These calculated values have been blurred a little, so none is exact.

The predicted E(dopant in In0.5Ga0.5As) − E(dopant in InP) for Ga- or In-site Be at the In0.5Ga0.5As-on-InP(001) interface (1.43×10¹⁴ per cm²), using approximate r2SCAN, is -0.26 eV.
Estimated solute partitioning energy from silicon into Si0.5Ge0.5 for Li_i at the Si0.5Ge0.5/Si(001) heterointerface (1.69×10¹⁴ per cm²) (remark: the alloy is an ordered stand-in) (approximate r2SCAN): 0.0 eV.
For the E(dopant in AlAs) − E(dopant in GaAs) for H as an interstitial at the interface of AlAs on GaAs(001) (1.56×10¹⁴ per cm²) (remark: a nearly equal site gives another shift), the approximate HSE06 value is about -0.1 eV.
For Al- or Ga-site In at the AlN-on-GaN(0001) interface (2.85×10¹⁴ per cm²), the E(dopant in AlN) − E(dopant in GaN) at the approximate HSE06 level of theory is about -0.1 eV.
Result for C_As at the AlAs/GaAs(001) interface (1.56×10¹⁴ per cm²), approximate r2SCAN level, E(dopant in AlAs) − E(dopant in GaAs): -0.35 eV.
With approximate HSE06, the E(dopant in In0.5Al0.5P) − E(dopant in In0.5Ga0.5P) for magnesium incorporated on aluminum, gallium or indium sites at the interface between In0.5Al0.5P and the In0.5Ga0.5P(001) substrate (1.55×10¹⁴ per cm²) is about 0.11 eV.
For reference, the approximate HSE06 dopant energy in bulk Ge relative to bulk Si0.25Ge0.75 for As in place of Ge or Si at the interface of Ge on Si0.25Ge0.75(001) (1.59×10¹⁴ per cm²) (remark: the alloy is an ordered stand-in) is 0.05 eV.
This section concerns magnesium incorporated on aluminum, gallium or indium sites at the interface between In0.5Al0.5As and the In0.5Ga0.5As(001) substrate (1.44×10¹⁴ per cm²), whose E(dopant in In0.5Al0.5As) − E(dopant in In0.5Ga0.5As) in approximate r2SCAN is about 0.0 eV.
Here the E(dopant in In0.5Ga0.5As) − E(dopant in InP) for Ga- or In-site Sn at the In0.5Ga0.5As-on-InP(001) interface (1.43×10¹⁴ per cm²) is given by approximate r2SCAN as -0.13 eV.
Evaluating the solute energy difference (germanium interior minus silicon interior) for H as an interstitial at the interface of Ge on Si(110) (1.59×10¹⁴ per cm²) with approximate HSE06 gives -0.01 eV.
Note that the approximate r2SCAN E(dopant in AlN) − E(dopant in GaN) for S in place of N at the interface of AlN on GaN(0001) (2.85×10¹⁴ per cm²) is about 0.79 eV.
What does approximate HSE06 give for the solute energy difference (germanium interior minus silicon interior) of the Ge/Si(111) heterostructure with an interfacial Ge or Si atom replaced by Ga (1.95×10¹⁴ per cm²)? -0.64 eV.
